| compound | space group | system | method | remark | result |
|---|---|---|---|---|---|
| amorphous Si81Nb19 oxide | - | - | ML-r2SCAN+rVV10 | a learned potential made the glass | density 2.59 g/cm³ |
| LaClF2 | Cmcm, orthorhombic | - | ML-HSE06 | - | estimated band gap 6.79 eV |
| Rh2InAlO6 | P21/c | - | ML-r2SCAN | - | hole mass 3.6 m_e |
| La-Pd-Ir-Sn compound La2PdIrSn4 | Amm2, orthorhombic | (001)-oriented surface | ML-r2SCAN | - | surface energy 0.96 J/m2 |
| Ca-Au-Ag compound Ca4AuAg3 | Im-3m, cubic | - | ML-PBEsol | - | bulk modulus 47.4 GPa |
| calcium bismuth phosphide Ca3BiP | Pm-3m, cubic | - | ML-r2SCAN+rVV10 | - | energy of formation -1.17 eV/atom |
| K3MgGe2Si2 (001) | Pnma, orthorhombic | - | ML-r2SCAN | - | ionization energy 2.30 eV |
| amorphous Mg60Ga20Ge20 oxide | - | - | ML-r2SCAN with HSE06's shift | a learned potential made the glass; this method failed a lab check | estimated Tauc gap 3.96 eV |
| Gd2Y2ZnAg2Pt4 | P-4m2, tetragonal | - | ML-r2SCAN | - | shear modulus 29.3 GPa |
| double-layer CsHg5Cl11 | - | - | ML-r2SCAN+rVV10 | this method failed a lab check | work of separation 0.375 J/m² |
| amorphous Sn50Ge33W17 oxide | - | - | ML-r2SCAN | a learned potential made the glass | static dielectric constant 11.2 |
| cuprous oxide (110) (Pn-3m) deposited on lutetium orthovanadate (110) (I4_1/amd), coincidence cell 2 | - | - | ML-r2SCAN+rVV10 | this method failed a lab check | work of separation 1.04 J/m² |
| Li3SnSb3Te7 | R3 | N on Te's site | ML-HSE06 | further charges may be stable | transition level above valence band (0/-1) 0.00 eV |
| a-S-Ge-Sb (13 at.% Ge and 10 at.% Sb, balance S) | - | - | ML-r2SCAN+rVV10 | a learned potential made the glass | formation energy -0.11 eV/atom |
| Sr4Sc6Ge3S2N6 | P2_1/m, monoclinic | - | ML-HSE06 | - | estimated band gap 0.00 eV |
| Ca2Ag2SiO5 | Ama2, orthorhombic | - | ML-r2SCAN | - | bulk modulus 97 GPa |
| GaSi3 | P-3m1 | Si migration by the interstitial mechanism, path: the easiest | ML-r2SCAN on a learned potential's paths | - | migration barrier 0.45 eV |
| Sb2S5 | P4_2/mcm, tetragonal | - | ML-r2SCAN and r2SCAN+rVV10 | - | electronic permittivity 7.20 |
| yttrium platinum oxide Y3PtO2 | Pnma, orthorhombic | (101)-oriented surface | ML-r2SCAN | - | work function 2.89 eV |
| HfBe4N4 | Pban | - | ML-r2SCAN | - | energy of formation -1.26 eV/atom |
| a-B32.9Zr12.8O13N41.3 | - | - | ML-r2SCAN | a learned potential made the glass | static dielectric constant 12.3 |
| CsTlWO3F4 | P1 | - | ML-r2SCAN+rVV10 | - | energy of formation -2.42 eV/atom |
| HgCd4Te5 | R3m | (10-17) surface | ML-r2SCAN+rVV10 | - | ionization energy 5.42 eV |
| copper ruthenium oxide CuRuO4 | I4_1/a, tetragonal | (001)-oriented surface | ML-r2SCAN | - | surface energy 0.39 J/m2 |
| C6H6ClO2PSn | P-1, triclinic | - | ML-r2SCAN | - | electronic permittivity 3.17 |
| Ca-Sr-Ga compound CaSr2Ga9 | Pnna, orthorhombic | - | ML-r2SCAN | - | plasma frequency 3.52 eV |
| Ta-W-Rh compound Ta24W7Rh | P4/nbm, tetragonal | - | ML-r2SCAN | - | bulk modulus 232 GPa |
| InGaP (In content 87.5%)–aluminum arsenide heterointerface (substrate: Cd0.625Mg0.375S(110)) | - | - | ML-HSE06 + SOC | this method failed a lab check | electron barrier from the first layer into the second 0.39 eV |
| lead titanate–LaAl0.75Y0.25O3 heterointerface (substrate: PrScO3(001)) | - | - | an ML model of a dielectric-dependent hybrid + SOC | this method failed a lab check | electron barrier from the first layer into the second 2.75 eV |
| Ba2ScAgAsBr5 | P-3m1 | neutral Br vacancy, Br-rich | ML-r2SCAN+rVV10 | - | defect formation energy 3.42 eV |
| monolayer SnSe on RuAl(110) | - | - | ML-r2SCAN+rVV10 | - | unrelaxed work of separation 2.73 J/m² |
| amorphous zinc tungsten gallium oxide (Zn0.75W0.18Ga0.07O1.395) | - | - | ML-r2SCAN+rVV10 | a learned potential made the glass | Young's modulus 74 GPa |